Machine-learning estimates, not calculations

Calculations on vacancy-assisted diffusion of substitutional Bi on C sites in 3C-carborundum [#216] (q = -2) with surrogate r2SCAN yield a migration barrier of 5.2 eV. With ML-predicted HSE06, we obtain for Fe(i)–C(i) in carbon [#227] a pairing energy for n-type limit, EF = Ec (positive if bound) of 4.23 eV. Calculations on O(i)–Cl(As) in cubic aluminium arsenide with ML-estimated HSE06 yield a pairing energy for Cl(As)²⁺ + O(i)⁰ → (Cl(As)-O(i))²⁺ (positive if bound) of 0.38 eV. Calculations on Lu migration by the interstitial mechanism in La2O3 [P-3m1] (hexagonal, charge +1) with ML-predicted HSE06 yield a migration barrier of 1.5 eV. Calculations on Si(O)–La(Ti) in rutile titanium(IV) oxide [#136] with ML-HSE06 yield a pairing energy for La(Ti)⁻ + Si(O)⁶⁺ → (La(Ti)-Si(O))⁵⁺ (positive if bound) of 0.76 eV. Calculations on Y(Hf)–Ba(Si) in hafnon (hafnium(IV) silicate) with ML-predicted HSE06 yield a pairing energy for Ba(Si)²⁺ + Y(Hf)⁰ → (Ba(Si)-Y(Hf))²⁺ (positive if bound) of 0.52 eV. Calculations on Ba on B's site next to Zn on B's site in cubic BN with ML-predicted HSE06 (remark: shallow levels aren't counted) yield a (0/-) CTL above the VBM of 2.12 eV. With ML-HSE06, we obtain for Na(i)–C(O) in wurtzite beryllium monoxide [#186] a pairing energy for p-type limit, EF = Ev (positive if bound) of -2.03 eV. With surrogate HSE06, we obtain for Zr(Ge)–P(O) in rutile germanium(IV) oxide (remark: shallow levels aren't counted) a (3+/+) CTL above the VBM of 1.39 eV. With ML-predicted HSE06, we obtain for K(i)–Ti(Zn) in zinc-blende ZnTe a pairing energy for Ti(Zn)⁰ + K(i)⁺ → (Ti(Zn)-K(i))⁺ (positive if bound) of 0.22 eV. Calculations on Mn(i)–V(O) in beta-gallium sesquioxide with ML-estimated HSE06 yield a pairing energy for EF = Ev + Eg/2 (positive if bound) of -0.73 eV. Calculations on S migration by the interstitial mechanism in SiO2 [P3221] (α-quartz, charge +2) with ML-estimated HSE06 yield a migration barrier of 0.99 eV. Calculations on Mn(i)–La(Hf) in ordered Hf0.5Zr0.5O2 [#7] (an ordered alloy) with surrogate HSE06 (remark: shallow levels aren't counted) yield a (2-/3-) CTL above the VBM of 5.45 eV. Calculations on Hf(i)–Zr(Hf) in o-hafnium(IV) oxide [#29] with ML-predicted HSE06 yield a pairing energy for Zr(Hf)⁰ + Hf(i)²⁻ → (Zr(Hf)-Hf(i))²⁻ (positive if bound) of 0.44 eV. Calculations on Sn on In's site next to interstitial K in zinc-blende InP [F-43m] with ML-predicted HSE06 yield a pairing energy for Sn(In)⁺ + K(i)⁺ → (Sn(In)-K(i))²⁺ (positive if bound) of -0.3 eV. Calculations on Fe(Al)–F(O) in sapphire (aluminum(III) oxide) with ML-predicted HSE06 (remark: shallow levels aren't counted) yield a (-/2-) CTL above the VBM of 7.58 eV. With ML-predicted HSE06, we obtain for In(Ce)–Ba(Ce) in ceria (ceric oxide) [#225] (remark: shallow levels aren't counted) a (2-/3-) CTL above the VBM of 1.39 eV. With estimated HSE06, we obtain for Mn(i)–Ga(Ge) in alpha-germanium a pairing energy for EF = Ev + Eg/2 (positive if bound) of 0.72 eV. With ML-estimated HSE06, we obtain for interstitial Fe next to interstitial Fe in diamond cubic Si [Fd-3m] a pairing energy for neutral pair from neutral constituents (positive if bound) of 0.35 eV. Calculations on As migration by the interstitial mechanism in MgO [Fm-3m] (rock-salt, charge +1) with ML-estimated HSE06 yield a migration barrier of 0.77 eV. Calculations on W on Si's site next to interstitial C in Si2N2O [Cmc21] with ML-estimated HSE06 yield a pairing energy for W(Si)⁰ + C(i)⁰ → (W(Si)-C(i))⁰ (positive if bound) of 1.83 eV. With estimated r2SCAN, we obtain for vacancy-assisted diffusion of substitutional Ge on Ti sites in rock-salt titanium(IV) carbide [#225] a migration barrier of 4.38 eV. Calculations on Nb on Mo's site next to Zn on Mo's site in 2H-MoS2 [P63/mmc] with ML-estimated HSE06 yield a pairing energy for Nb(Mo)⁻ + Zn(Mo)⁰ → (Nb(Mo)-Zn(Mo))⁻ (positive if bound) of 0.15 eV. With ML-estimated HSE06, we obtain for Nb(Ga)–Hf(Ga) in wurtzite gallium mononitride a pairing energy for p-type limit, EF = Ev (positive if bound) of -0.79 eV.